Rough figures, taken from calculations and perturbed at random

formula; space group; case; method; remark; result
4H-SiC; -; fluorine–vacancy complex (F(C)–Vac(C)); approximate HSE06 hybrid DFT; -; transition level above valence band (0/-1) 2 eV
GaN; -; indium–gallium complex (In(Ga)–Ga(i)); approximate HSE06 hybrid DFT; the host may rearrange around In_Ga–Ga_i(-1); transition level above valence band (+1/-1) 3.48 eV
2H-WSe2; P6_3/mmc, no. 194; molybdenum–vacancy complex (Mo(W)–Vac(W)); approximate HSE06 hybrid DFT; -; transition level above valence band (0/-1) 0.16 eV
GaP; -; silicon–vacancy complex (Si(Ga)–Vac(P)); approximate HSE06 hybrid DFT; "Si_Ga–v_P can rearrange into a lower defect; v_P can rearrange into a lower defect"; binding energy (positive if they attract) (between neutral defects) 2.03 eV
beta-Si3N4; -; germanium–germanium complex (Ge(Si)–Ge(Si)); approximate HSE06 hybrid DFT; -; binding energy (positive if they attract) (Ge_Si(0) + Ge_Si(0) → Ge_Si–Ge_Si(0)) -0.03 eV
GaAs; -; gallium–sulfur complex (Ga(As)–S(As)); approximate HSE06 hybrid DFT; -; binding energy (positive if they attract) (Ga_As(-2) + S_As(+1) → Ga_As–S_As(-1)) 0.94 eV
diamond-cubic Ge; Fd-3m; Ga on Ge's site next to a vacancy of Ge; approximate HSE06 hybrid DFT; -; binding energy (positive if they attract) (Fermi level at mid-gap) 0.53 eV
alpha-quartz GeO2; P3121; F on O's site next to Hf on Ge's site; approximate HSE06 hybrid DFT; F_O–Hf_Ge(-1) has rearranged away from the named sites; transition level above valence band (+1/-1) 4.19 eV
ferroelectric orthorhombic HfO2; -; substitutional zirconium on the hafnium site (Zr(Hf)); approximate HSE06 hybrid DFT; -; transition level above valence band (0/-1) 5.95 eV
alpha-Al2O3; R-3c, no. 167; calcium–silicon complex (Ca(Al)–Si(Al)); approximate HSE06 hybrid DFT; -; binding energy (positive if they attract) (Ca_Al(-1) + Si_Al(+1) → Ca_Al–Si_Al(0)) 0.88 eV
zinc-blende BAs; F-43m, no. 216; diffusion of boron-site titanium via boron vacancies, q=-2; approximate r2SCAN meta-GGA; In r2SCAN, at the lowest form, the triplet lies only +0.22 eV from the closed shell before it relaxes, and it has a path only in the smaller cell; migration barrier (in all three dimensions) 3.64 eV
hexagonal La2O3; -; hydrogen–hydrogen complex (H(i)–H(i)); approximate HSE06 hybrid DFT; -; binding energy (positive if they attract) (Fermi level at the host's own trapped hole's level) 0.01 eV
cubic ZnS; -; silver–vacancy complex (Ag(Zn)–Vac(Zn)); approximate HSE06 hybrid DFT; "the host may rearrange around Ag_Zn–v_Zn(0); Ag_Zn–v_Zn can rearrange into a lower defect"; binding energy (positive if they attract) (Ag_Zn(0) + v_Zn(0) → Ag_Zn–v_Zn(0)) 0.34 eV
2H-WS2; P6_3/mmc, no. 194; oxygen–rhenium complex (O(S)–Re(W)); approximate HSE06 hybrid DFT; the donor level of Re_W is probably too deep; binding energy (positive if they attract) (Fermi level at the valence band's top) -0.33 eV
HfZrO4; Pc; C on O's site, an ordered alloy; approximate HSE06 hybrid DFT; -; transition level above valence band (+2/-2) 3.49 eV
C; Fd-3m; vacancy of C next to interstitial H; approximate HSE06 hybrid DFT; -; transition level above valence band (+1/0) 0.74 eV
InGaZnO4; P2/m, no. 10; oxygen–oxygen complex (O(i)–O(i)), atomically ordered alloy; approximate HSE06 hybrid DFT; -; transition level above valence band (+2/0) 0.86 eV
monoclinic ZrO2; P2_1/c, no. 14; germanium–scandium complex (Ge(Zr)–Sc(Zr)); approximate HSE06 hybrid DFT; -; transition level below conduction band (-1/-3) 1.05 eV
ZrSiO4; I41/amd; La on Zr's site next to La on Zr's site; approximate HSE06 hybrid DFT; -; transition level above valence band (0/-1) 0.38 eV
β-Ga2O3; C2/m; S on O's site next to Sn on Ga's site; approximate HSE06 hybrid DFT; -; binding energy (positive if they attract) (S_O(+2) + Sn_Ga(+1) → S_O–Sn_Ga(+3)) -1.28 eV
Ru; -; diffusion of ruthenium-site magnesium via ruthenium vacancies; approximate r2SCAN meta-GGA; -; migration barrier (in all three dimensions) 2.12 eV
zinc-blende SiGe; F-43m; vacancy of Si next to interstitial O, an ordered alloy; approximate HSE06 hybrid DFT; "v_Si–O_i(0) can rearrange into a lower defect; at or just beyond a band edge in HSE06"; transition level above valence band (+1/0) 0.27 eV
hafnon (HfSiO4); -; phosphorus–vacancy complex (P(Si)–Vac(Hf)); approximate HSE06 hybrid DFT; P_Si–v_Hf can rearrange into a lower defect; binding energy (positive if they attract) (P_Si(+1) + v_Hf(-2) → P_Si–v_Hf(-1)) 1.16 eV
Si; -; arsenic–tin complex (As(Si)–Sn(Si)); approximate HSE06 hybrid DFT; -; binding energy (positive if they attract) (Fermi level at the valence band's top) 0.11 eV
low quartz (SiO2); -; carbon–zirconium complex (C(O)–Zr(Si)); approximate HSE06 hybrid DFT; C_O–Zr_Si(-1) has rearranged away from the named sites; binding energy (positive if they attract) (C_O(-1) + Zr_Si(0) → C_O–Zr_Si(-1)) 0.41 eV
InP; -; phosphorus–vacancy complex (P(In)–Vac(In)); approximate HSE06 hybrid DFT; "P_In–v_In(+1) can rearrange into a lower defect; P_In–v_In can rearrange into a lower defect"; transition level above valence band (+1/0) -0.28 eV
cubic Y2O3; Ia-3; Hf on Y's site next to Hf on Y's site; approximate HSE06 hybrid DFT; at or just beyond a band edge in HSE06; transition level above valence band (-1/-2) 5.35 eV
CuAu-I ordered In0.5Ga0.5As; P-4m2, no. 115; arsenic–gallium divacancy (Vac(As)–Vac(Ga)), atomically ordered alloy; approximate HSE06 hybrid DFT; at or just beyond a band edge in HSE06; transition level above valence band (+1/0) -0.31 eV
garnet Y3Al5O12; Ia-3d, no. 230; tin hopping between interstitial positions, q=+4; approximate r2SCAN meta-GGA; "r2SCAN's barrier changed by -0.30 eV from the smaller supercell to the larger, so it may not be converged in the cell's size; In r2SCAN a form with the displaced host atom further from the guest, or the host further rearranged, lies up to 0.2 eV below the lowest compact form"; migration barrier (in all three dimensions) 1.73 eV
sinoite (Si2N2O); -; carbon–phosphorus complex (C(N)–P(Si)); approximate HSE06 hybrid DFT; -; binding energy (positive if they attract) (C_N(0) + P_Si(+1) → C_N–P_Si(+1)) 0.32 eV
wurtzite ZnO; P63mc; Ga on Zn's site next to a vacancy of Zn; approximate HSE06 hybrid DFT; -; binding energy (positive if they attract) (between neutral defects) 2.22 eV
MgO; -; scandium–vacancy complex (Sc(Mg)–Vac(Mg)); approximate HSE06 hybrid DFT; -; transition level above valence band (0/-1) 0.6 eV